Values estimated by a neural network for possibly hypothetical materials (not calculations):

Q: What does ML-DD-RSH-CAM give for a Ge-on-Ni antisite in Ni2GeS4 (space group Pnma, No. 62) (remark: further charges may be stable)?
A: The (0/+1) level relative to the valence band maximum is 1.06 eV.

Q: What does ML-HSE06 give for Te on Bi's site in LaMg3Bi3 (space group R-3) (remark: further charges may be stable)?
A: The (0/+1) level relative to the valence band maximum is 1.00 eV.

Q: What does ML-DD-RSH-CAM give for P on Si's site in Cd3SiO5 (space group P4/nmm) (remark: further charges may be stable)?
A: The (0/+1) level relative to the valence band maximum is 3.78 eV.

Q: What does ML-HSE06 give for a substitutional Cl impurity at the S site in SnZn2S4 (space group P-42m, No. 111) (remark: further charges may be stable)?
A: The (0/+1) level relative to the valence band maximum is 1.89 eV.

Task: estimate the ML-HSE06 result for a substitutional Fe impurity at the Cd site in Cd2SeS (space group P3m1, No. 156) (remark: further charges may be stable).
Answer: (0/+1) level relative to the valence band maximum 0.61 eV

Task: estimate the ML-r2SCAN with HSE06 band edges result for a vacant Be site in Be4CaCN2 (space group C2/m, No. 12) (remark: further charges may be stable).
Answer: (0/+1) level relative to the valence band maximum 0.33 eV

Q: What does ML-r2SCAN+rVV10 with HSE06 band edges give for a substitutional W impurity at the Ta site in TaLi3Te4 (space group P-43m, No. 215) (remark: further charges may be stable)?
A: The (0/+1) level relative to the valence band maximum is 1.17 eV.

Task: estimate the ML-HSE06 result for a substitutional Br impurity at the S site in GaCd2AgS4 (space group I-42m, No. 121) (remark: further charges may be stable).
Answer: (0/+1) level relative to the valence band maximum 2.12 eV

Task: estimate the ML-DD-RSH-CAM result for F on S's site in AgCuIn2S4 (space group R3m) (remark: further charges may be stable).
Answer: (0/+1) level relative to the valence band maximum 1.10 eV

Q: What does ML-r2SCAN+rVV10 with HSE06 band edges give for V on Zn's site in Mg8Zn2Te5Se5 (space group P21/c) (remark: further charges may be stable)?
A: The (0/+1) level relative to the valence band maximum is 0.99 eV.

Q: What does ML-HSE06 give for interstitial O in Ca4Si2SnP2O15 (space group P2_1, No. 4) (remark: further charges may be stable)?
A: The (0/+1) level relative to the valence band maximum is 1.17 eV.

Q: What does ML-HSE06 give for Se on Mg's site in Cd2MgSe3 (space group Imm2) (remark: further charges may be stable)?
A: The (0/+1) level relative to the valence band maximum is 0.66 eV.